Estimated by a model fitted to DFT

Compound; Space group; System; Theory; Result
diamond cubic Si; Fd-3m; Se on Si's site next to interstitial Na; ML-estimated DFT-HSE06; Eb (positive if bound) for Fermi level at the valence band maximum -0.75 eV
α-Al2O3; R-3c; C on Al's site next to interstitial vanadium (V, which isn't a vacancy); ML-predicted DFT-HSE06; Eb (positive if bound) for C_Al³⁻ + vanadiumᵢ⁰ -> (C_Al–vanadiumᵢ)³⁻ 4.55 eV
bixbyite In₂O₃; Ia-3; Y substituting for In complexed with an O monovacancy; surrogate DFT-HSE06; Eb (positive if bound) for Y_In⁰ + V_O²⁺ -> (Y_In–V_O)²⁺ -0.14 eV
wurtzite BeO; P6₃mc; Se substituting for O complexed with Ti substituting for Be; ML-predicted DFT-HSE06; Eb (positive if bound) for Se_O⁺ + Ti_Be²⁺ -> (Se_O–Ti_Be)³⁺ -1.02 eV
diamond-cubic Ge; -; substitutional Au dopant complexed with a Li interstitial defect; ML-DFT-HSE06; Eb (positive if bound) for Fermi level at the conduction band minimum 0.82 eV
zinc-blende InP; F-43m; Ba on In's site next to C on P's site; ML-estimated DFT-HSE06; Eb (positive if bound) for neutral pair from neutral constituents 1.04 eV
cubic GaAs; -; Si substituting for Ga complexed with a Cr interstitial defect; surrogate DFT-HSE06; Eb (positive if bound) for Fermi level at the valence band maximum -0.39 eV
β-Ga₂O₃; C2/m; Ni interstitial defect complexed with interstitial O; ML-predicted DFT-HSE06; Eb (positive if bound) for Niᵢ⁰ + Oᵢ²⁻ -> (Niᵢ–Oᵢ)²⁻ 0.78 eV
wurtzite AlN; P6₃mc; Nb substituting for Al complexed with a Be interstitial defect; ML-estimated DFT-HSE06; Eb (positive if bound) for Nb_Al⁺ + Beᵢ⁰ -> (Nb_Al–Beᵢ)⁺ 1.25 eV
MgO; Fm-3m; Sc substituting for Mg complexed with a Co interstitial defect; ML-DFT-HSE06; Eb (positive if bound) for Sc_Mg⁺ + Coᵢ⁺ -> (Sc_Mg–Coᵢ)²⁺ -0.41 eV
3C-SiC; -; Zr substituting for Si complexed with interstitial C; ML-DFT-HSE06; Eb (positive if bound) for Zr_Si⁰ + Cᵢ⁻ -> (Zr_Si–Cᵢ)⁻ 0.94 eV
2H-MoS₂; -; Re substituting for Mo complexed with interstitial S; ML-predicted DFT-HSE06; Eb (positive if bound) for Re_Mo⁺ + Sᵢ⁰ -> (Re_Mo–Sᵢ)⁺ 0.41 eV
rhombohedral LaAlO₃; R-3c; Ca substituting for La complexed with a Fe interstitial defect; ML-estimated DFT-HSE06; Eb (positive if bound) for neutral pair from neutral constituents 4.19 eV
InGaZnO4; P2/m; Sb on In's site next to a vacancy of Zn, an ordered alloy; estimated DFT-HSE06; Eb (positive if bound) for Sb_In²⁺ + V_Zn⁰ -> (Sb_In–V_Zn)²⁺ 0.26 eV
alpha-quartz SiO₂; -; Zn substituting for Si complexed with an O monovacancy; surrogate DFT-HSE06; Eb (positive if bound) for Zn_Si⁻ + V_O²⁺ -> (Zn_Si–V_O)⁺ 4.08 eV
cubic BN; -; Al substituting for B complexed with a Na interstitial defect; estimated DFT-HSE06; Eb (positive if bound) for Al_B⁰ + Naᵢ⁰ -> (Al_B–Naᵢ)⁰ 0.35 eV